| compound | method | remark | predicted optical band gap E$_{g}$ from the Tauc plot [eV] |
|---|---|---|---|
| a-Hf$_{17.2}$Al$_{15.1}$Ti$_{3.6}$O$_{64.2}$ | ML-r2SCAN with HSE06's shift | a learned potential made the glass; this method failed a lab check | 4.33 |
| amorphous arsenic-selenium-sulfur (21 at.% As, 72 at.% Se and 7 at.% S) | ML-r2SCAN with HSE06's shift | a learned potential made the glass; this method failed a lab check | 1.53 |
| a-Si$_{23.3}$B$_{6.2}$Sr$_{5.1}$Lu$_{1.8}$O$_{63.6}$ | ML-r2SCAN with HSE06's shift | a learned potential made the glass; this method failed a lab check | 6.77 |
| amorphous Sb23Ge29Te48 | ML-r2SCAN with HSE06's shift | a learned potential made the glass; this method failed a lab check | 0.42 |